Calculated results with some random noise added

Within approximate HSE06, the 1NN complex of the Sr_Zr substitutional defect with the Cl_O substitutional defect in monoclinic ZrO2 (remark: the host may rearrange around Sr_Zr(0)) is found to have a binding energy (positive if they attract) (between neutral defects) of 3.98 eV.
The O vacancy and a single O vacancy on neighbouring sites in monoclinic HfO2 (P21/c) was studied in approximate HSE06, where its binding energy for v_O(-1) + v_O(-1) → v_O–v_O(-2) equals 0.51 eV.
Within approximate HSE06, C replacing an Al atom paired with Si in place of one Al atom in α-Al2O3 (remark: C_Al–Si_Al(-2) has rearranged away from the named sites; the host may rearrange around C_Al–Si_Al(-2)) is found to have a thermodynamic charge transition level (-1/-2) from the valence band of 5.91 eV.
Within approximate HSE06, oxygen replacing a nitrogen atom beside calcium at an aluminum site in wurtzite AlN is found to have a binding energy (positive if they attract) (Ca_Al(0) + O_N(+1) → Ca_Al–O_N(+1)) of 0.63 eV.